Values estimated by a neural network for real and hypothetical materials.

We ran ML-r2SCAN on ZrO₂ with a Zr₃W metal gate, with 4.5 O/nm² at the interface (remark: a learned potential made the glass) and found that its unrelaxed W_sep is 3.75 J/m^2.